# Machine-learning estimates for materials that may not exist

At the ML-r2SCAN+U level, colquiriite LiCaAlF6 shows a constant-volume specific heat (Cv, 298 K) of 0.954 J/(g K).